Task: estimate the ML-HSE06 result for Ca3MgBi3P (C2/m).
Answer: estimated VBM–CBM gap 0.0 eV

Q: What does ML-HSE06 give for Na4Zn3Si12As6Cl2 (Pm)?
A: The estimated VBM–CBM gap is 1.1 eV.

Q: What does ML-HSE06 give for Gd3ScO6 (Cmc21)?
A: The estimated VBM–CBM gap is 5.4 eV.

Task: estimate the ML-HSE06 result for ZnH15N15Cl2F3 (Imm2).
Answer: estimated VBM–CBM gap 2.8 eV

Task: estimate the ML-DD-r2SCANH with spin-orbit coupling result for Ba4Pb3O10 (Cmce).
Answer: estimated VBM–CBM gap 2.8 eV

Q: What does ML-HSE06 give for Tl2PCl5 (I4mm)?
A: The estimated VBM–CBM gap is 3.7 eV.

Q: What does ML-HSE06 give for AgZnGaTe3 (C222_1)?
A: The estimated VBM–CBM gap is 1.4 eV.

Task: estimate the ML-HSE06 result for Ba2Sr3Co2O8 (P2_1).
Answer: estimated VBM–CBM gap 3.2 eV

Q: What does ML-HSE06 give for YScTiO5 (C2/c)?
A: The estimated VBM–CBM gap is 4.9 eV.

Q: What does ML-HSE06 give for CrAl35As18P18 (Pm)?
A: The estimated VBM–CBM gap is 1.0 eV.

Q: What does ML-DD-r2SCANH with spin-orbit coupling give for Cs2MnCr(CN)6 (Fm-3m)?
A: The estimated VBM–CBM gap is 5.2 eV.

Task: estimate the ML-HSE06 result for Rb4Re3Ge3Br19Cl3 (P21/c).
Answer: estimated VBM–CBM gap 2.1 eV

Q: What does ML-DD-r2SCANH with spin-orbit coupling give for Tm2Lu3Fe5O15 (Cmc2_1) (remark: 4f levels left out)?
A: The estimated VBM–CBM gap is 3.6 eV.

Q: What does ML-HSEsol give for Au24In2Te13Se13 (R3)?
A: The estimated VBM–CBM gap is 0.5 eV.

Task: estimate the ML-DD-RSH-CAM with spin-orbit coupling result for Na2BeGeSe4 (I-4).
Answer: estimated VBM–CBM gap 3.5 eV

Q: What does ML-HSE06 give for Sr4As2P (I-42d)?
A: The estimated VBM–CBM gap is 0.0 eV.

Task: estimate the ML-G0W0 with spin-orbit coupling result for ZnGeSbP (Cc).
Answer: estimated VBM–CBM gap 1.1 eV

Task: estimate the ML-HSEsol result for Ga10Ge5Te3S2 (P1).
Answer: estimated VBM–CBM gap 1.2 eV

Q: What does ML-HSE06 give for Nb2Cu2SiBi4O15 (P-1)?
A: The estimated VBM–CBM gap is 3.4 eV.

Task: estimate the ML-HSE06 result for Cs3NaLiAl3TiF18 (Cm).
Answer: estimated VBM–CBM gap 6.7 eV

Task: estimate the ML-HSE06 result for Ca7SBr12 (R-3).
Answer: estimated VBM–CBM gap 5.4 eV

Q: What does ML-HSE06 give for MnPtO4 (Pnc2)?
A: The estimated VBM–CBM gap is 1.4 eV.

Task: estimate the ML-DD-r2SCANH with spin-orbit coupling result for BaGaSn2F7 (Immm).
Answer: estimated VBM–CBM gap 4.9 eV

Task: estimate the ML-HSE06 result for C12H22CoN4O6 (P-1).
Answer: estimated VBM–CBM gap 4.1 eV